Values estimated by a neural network:

P4/mmm BaNb7O9(001)/Fm-3m PbTe(100) interface; ML-r2SCAN+rVV10 (remark: this method failed a lab check); work of separation W_sep 0.71 J m-2
Fm-3m NbC(100)/F-43m InP(110) interface, fit 2; ML-r2SCAN+rVV10 (remark: this method failed a lab check); work of separation W_sep 0.90 J m-2
P4/nmm SrHCl(001) on P63/mmc BN(0001); ML-r2SCAN+rVV10 (remark: this method failed a lab check); work of separation W_sep 0.26 J m-2
P-6m2 NbN(10-10) on F-43m ZnTe(100); ML-r2SCAN+rVV10 (remark: this method failed a lab check); work of separation W_sep 0.55 J m-2